Estimated by a model fitted to DFT

crystal	space group	case	functional	result
ZrO2	P42/nmc	Ga_i, q = +1, tetragonal	ML-predicted r2SCAN	hopping barrier for long-range diffusion 1.56 eV
YOF	R-3m	interstitial Fe carrying total charge +3, rhombohedral	ML-HSE06	migration barrier 2.25 eV
Al2O3	C2/m	As atom at an interstitial site in the +5 charge state, θ-phase	ML-estimated HSE06	migration barrier 2.21 eV
ZnS	F-43m	La migration by the interstitial mechanism, zinc-blende, charge +3	estimated HSE06	rate-limiting migration barrier 1.33 eV
hexagonal La2O3	-	interstitial Co atoms in the +3 charge state	ML-estimated r2SCAN	migration barrier 1.44 eV
orthorhombic YF3	-	mobile interstitial Lu in the +1 charge state	ML-estimated r2SCAN	migration enthalpy 1.32 eV
GaP	-	Hf atom at an interstitial site, q = +1, zinc-blende	ML-predicted r2SCAN	migration barrier 1.75 eV
fluorite-type CoSi2	-	Re_Si–V_Si pair	estimated r2SCAN	migration barrier 2.44 eV
HfO2	Pca21	P interstitial in the +3 charge state, polar orthorhombic	ML-predicted r2SCAN	rate-limiting migration barrier 1.6 eV
BN	F-43m	interstitial cadmium diffusion, zinc-blende, charge 0	estimated r2SCAN	diffusion barrier 1.4 eV
rhombohedral LaAlO3	-	interstitial vanadium diffusion, q=+2	surrogate DFT (r2SCAN)	migration barrier 1.95 eV
TiO2	-	Fe_i with charge +2, anatase	ML-estimated r2SCAN	migration barrier 0.8 eV